Machine-learned estimates follow: all values approximate what the named method would give, and none is a calculation or measurement. Some random noise has been added.

Next is Cu occupying one C site directly beside Ru at an interstitial site in C (Fd-3m) (remark: all defects neutral), where ML-HSE06 puts the pairwise binding energy at 5.8 eV.
Next is HfO2(110) (polar orthorhombic hafnia structure) covered first with 0.59 ML of O and then with W(110) (remark: not checked against measurements), where ML-r2SCAN puts the relaxed adhesion energy (work per area to split the interface, minimized over which surface keeps the impurity) at 0.91 J/m².
The relaxed separation energy per unit area obtained with ML-r2SCAN for an overlayer of Nb(110) on MgTiO3(10-14) (ilmenite structure) with Mn impurities at 1.3e15 cm⁻² at the buried interface (remark: not checked against measurements) is about 1.71 J/m².
Note that the ML-r2SCAN+rVV10 relaxed separation work for the Ru(0001)/SnO2(110) (rutile structure) interface with C at a coverage of 0.60 ML (remark: this method failed a lab check: a work of adhesion's change between two substrates) is 2.4 J/m2.
[ML-HSE06] The complex binding energy (sum of the two neutral formation energies minus that of the neutral pair) for the Cu adatom with an adsorbed O atom as its nearest neighbour in monolayer MoSe2 is about 1.3 eV.
Note on a single Cl interstitial and an extra Pd atom between lattice sites side by side in Ge: defect binding energy (pair and separate parts all uncharged, positive means bound) with ML-HSE06 is 0.24 eV.
At the ML-HSE06 level, the interstitial trapping energy for interstitial N bound to a vacancy decorated with four Sn on adjacent substitutional sites in silicon (remark: all defects neutral) is about 2.6 eV.
Using ML-r2SCAN, we find that the dopant segregation energy for interstitial Co placed at the Nb3Rh (relaxed from COD 1538197)-on-Si(110) interface (remark: an idealized interface) is about -2.5 eV.
Question: For an interstitial C atom at an interface site in the TaN (rock salt)/Ge(111) stack (remark: an idealized interface), what is the best-site segregation energy (interface minus semiconductor interior) in ML-r2SCAN? Answer: -2.01 eV.
[ML-HSE06] The association energy (energy released on pairing, with all species neutral) for Mn on the W sublattice paired with one Au atom in place of a host W atom at nearest-neighbour distance in monolayer WSe2 is 1.41 eV.
With exchange and correlation described by ML-r2SCAN+rVV10, the interfacial work of separation (both surfaces relaxed, impurity retained by the one that binds it more strongly) for Ir(111) on PtCoO2(01-12) (delafossite structure) with 8.7 atoms/nm² of H where the two meet (remark: this method has passed no lab check, and failed one on pairs that react) is 1.6 J/m2.
In this work, the binding energy (cost of moving the two defects far apart, all species neutral) for an interstitial Zr atom in the first coordination shell of substitutional Se on the Ge site in SiGe, ordered as zinc blende (the real alloy is random) at the ML-HSE06 level is 1.2 eV.
The interfacial work of separation that ML-r2SCAN+rVV10 assigns to Au(111) bonded to RuO2(101) (rutile structure) with Cl at a coverage of 0.31 ML in between (remark: this method has passed no lab check, and failed one on pairs that react) is 0.91 J/m².
For the binding energy (neutral pair relative to its separate neutral parts, positive if bound) of a defect pair in GeO2 (P3121) with a single Ag interstitial next to the Hf_i defect, ML-HSE06 yields about -0.21 eV.
Here the binding energy (separated minus paired, all defects neutral) for the nearest-neighbour configuration of Fe on the W sublattice and the vanadium adatom in monolayer WS2 is given by ML-HSE06 as about 3.9 eV.
The short answer is that the ML-r2SCAN segregation energy (minimum dopant energy over interface sites minus its energy within the semiconductor) for Mo at an interstitial site at an interface site in the amorphous Sc0.6La0.4O1.5/Si(001) stack (remark: an idealized interface; a learned potential made the glass) is 0.2 eV.
Here the work of separation for Sr(001) on Ti-ended aluminium diboride-type TiB2(0001) with N at 2.17 monolayer coverage trapped beneath the film (remark: not checked against measurements) is given by ML-r2SCAN as 2.8 J/m².
